Estimated by a model fitted to DFT

[estimated r²SCAN+rVV10] SrZnO2 (100) with a ZrN (100) overlayer (remark: this method failed a lab check: work of separation): work of separation = 1.3 J m⁻²
[estimated r²SCAN+rVV10] cubic GaN (100) with a hexagonal La (0001) overlayer (remark: this method failed a lab check: work of separation): work of separation = 3.86 J m⁻²
[estimated r²SCAN+rVV10] TiC (100) with a MoB (001) overlayer: work of separation = 4.4 J m⁻²
[estimated r²SCAN+rVV10] TaB2 (10-11) with a Ru2Si (010) overlayer: work of separation = 3.88 J m⁻²
[estimated r²SCAN+rVV10] P42/mnm IrO2(101) on Pm-3m YbIn(111): work of separation = 3.36 J m⁻²
[estimated r²SCAN+rVV10] AuSn (0001) with an Y5Ge3 (0001) overlayer: work of separation = 3.18 J m⁻²
[estimated r²SCAN+rVV10] TiO2 (100) (P42/mnm) with a TmAu (100) overlayer (remark: this method failed a lab check: work of separation): work of separation = 2.37 J m⁻²
[estimated r²SCAN+rVV10] Mg(0001) on BeAl2O4(100) (olivine structure) (remark: this method failed a lab check: a work of adhesion's change between two substrates): work of separation = 1.65 J m⁻²
[estimated r²SCAN+rVV10] TaB (010) with a Ti2O (10-10) overlayer: work of separation = 5.32 J m⁻²
[estimated r²SCAN+rVV10] P6/mmm MgB2(10-11) on Pm-3m AuZn(111): work of separation = 2.03 J m⁻²
[estimated r²SCAN+rVV10] SrCO3 (100) with a Ni3B (010) overlayer (remark: this method failed a lab check: work of separation): work of separation = 1.19 J m⁻²
[estimated r²SCAN+rVV10] Ru2B3 (10-10) with an Ag3Sn (001) overlayer: work of separation = 2.5 J m⁻²
[estimated r²SCAN+rVV10] Si3Ge (112) [diamond structure (110)] with an YScO3 (100) overlayer: work of separation = 1.9 J m⁻²
[estimated r²SCAN+rVV10] Nb3Au (110) with a Cu (110) overlayer: work of separation = 4.32 J m⁻²
[estimated r²SCAN+rVV10] P4/mmm CoPt(101) on Pnma MoO3(100) (remark: this method failed a lab check: work of separation): work of separation = 0.81 J m⁻²
[estimated r²SCAN+rVV10] Rb2O (111) with a LaRh (010) overlayer (remark: this method failed a lab check: work of separation): work of separation = 0.67 J m⁻²
[estimated r²SCAN+rVV10] Cr (110)/FeB-structured HfSi (111) (remark: this method has passed no lab check, and failed one on pairs that react): work of separation = 3.6 J m⁻²
[estimated r²SCAN+rVV10] R-3c AlF3(01-12) on Fm-3m K2PtCl6(100): work of separation = 0.2 J m⁻²
[estimated r²SCAN+rVV10] Pt (100) with a Fe3Si (110) overlayer: work of separation = 5.27 J m⁻²
[estimated r²SCAN+rVV10] I4/mmm Ba2ZnN2(110) on Pbcm PbO(100): work of separation = 0.46 J m⁻²
[estimated r²SCAN+rVV10] P63/mmc Mg(10-10) on Im-3m V(100): work of separation = 2.27 J m⁻²
[estimated r²SCAN+rVV10] W5Si3 (110) with a Mo3Al2C (110) overlayer: work of separation = 4.61 J m⁻²
[estimated r²SCAN+rVV10] K2MgH4 (001) with a Cu3Au (100) overlayer (remark: this method failed a lab check: work of separation): work of separation = 0.75 J m⁻²
[estimated r²SCAN+rVV10] Zr (0001)/rock salt-structured NbC (001) (remark: this method has passed no lab check, and failed one on pairs that react): work of separation = 3.5 J m⁻²